Surrogate-model predictions

At the ML-r²SCAN+rVV10 level, P42/mnm MoO2(001) on P-6m2 WN(0001) shows a W_sep of 3.71 J m⁻². According to ML-r²SCAN+rVV10, SrGa4(112)/cubic NbN(100) has a W_sep of 1.48 J m⁻². At the ML-r²SCAN+rVV10 level, tetragonal HfO2(001)/RbHoO2(10-14) shows a W_sep of 1.05 J m⁻². According to ML-r²SCAN+rVV10, Pnma Ru2Si(010) on P4/mbm Mo3B2(110) has a W_sep of 5.48 J m⁻². At the ML-r²SCAN+rVV10 level, Sr(0001)/CoSi2(111) shows a W_sep of 2.11 J m⁻². At the ML-r²SCAN+rVV10 level, P-62m Pd2Si(0001) on Pm-3m VTc(111) shows a W_sep of 4.02 J m⁻². According to ML-r²SCAN+rVV10, Ga(010) on TiN(110) (rock salt structure) (remark: this method has passed no lab check, and failed one on pairs that react) has a W_sep of 2.27 J m⁻². According to ML-r²SCAN+rVV10, Fm-3m DyH2(111) on Fm-3m PtSn2(110) has a W_sep of 1.63 J m⁻². At the ML-r²SCAN+rVV10 level, NbP(001)/Na2Se(111) (remark: this method failed a lab check: work of separation) shows a W_sep of 0.8 J m⁻². According to ML-r²SCAN+rVV10, Zr5Te6(10-11)/Sn(100) has a W_sep of 0.8 J m⁻². At the ML-r²SCAN+rVV10 level, Be(0001)/Cu3Au(111) shows a W_sep of 3.2 J m⁻². According to ML-r²SCAN+rVV10, Ir(111) on N-ended TaN(10−12) (tungsten carbide structure) (remark: this method has passed no lab check, and failed one on pairs that react) has a W_sep of 2.84 J m⁻². At the ML-r²SCAN+rVV10 level, P42/n Zr3Si(100) on Pm-3m ErMg(110) shows a W_sep of 2.58 J m⁻². According to ML-r²SCAN+rVV10, Ta2Si(112)/PtSe2(0001) has a W_sep of 2.08 J m⁻². According to ML-r²SCAN+rVV10, TaMoN(001)/Mo(110) has a W_sep of 3.27 J m⁻². According to ML-r²SCAN+rVV10, Fm-3m YB12(111) on P63/mmc Er(0001) has a W_sep of 4.75 J m⁻². According to ML-r²SCAN+rVV10, ScSe(100)/BaO(100) (remark: this method failed a lab check: work of separation) has a W_sep of 1.14 J m⁻². At the ML-r²SCAN+rVV10 level, NbSe2(0001)/WS2(0001) (remark: this method failed a lab check: work of separation) shows a W_sep of 0.33 J m⁻². According to ML-r²SCAN+rVV10, Sr(001) on BeO(10−10) (remark: this method failed a lab check: a work of adhesion's change between two substrates) has a W_sep of 0.61 J m⁻². At the ML-r²SCAN+rVV10 level, Ni3Se2(10-11)/AuSn4(110) shows a W_sep of 0.87 J m⁻². At the ML-r²SCAN+rVV10 level, ZrRu(110)/ZrTe(10-10) shows a W_sep of 1.84 J m⁻². According to ML-r²SCAN+rVV10, P4/mmm FePt(001) on Pnma ZrGe(110) has a W_sep of 3.88 J m⁻². According to ML-r²SCAN+rVV10, DyH2(111)/Pt3Ge2(001) has a W_sep of 2.08 J m⁻². According to ML-r²SCAN+rVV10, YB2(11-20)/PaIr3(110) has a W_sep of 5.25 J m⁻².